Estimates, from a fitted model

For each compound: ML-estimated Debye temperature θ_D [kelvin]; ML-estimated volume per atom [Å³]
Nb0.76Ru1.24 364, 15.1
strontium zirconium vanadium antimonide (SrZr3V2Sb3) 268, 22
manganese iridium platinum boride (Mn2.15Ir4.9Pt0.1B2) 303, 12.3
LuNi0.312Co0.468Bi2.08 168, 24
LaGeGa3 275, 21
vanadium lanthanum oxide (V0.3La0.7O2) 367, 14.9
Mn3Ge2Te6 156, 28
Cd2Ir2O7 407, 11.8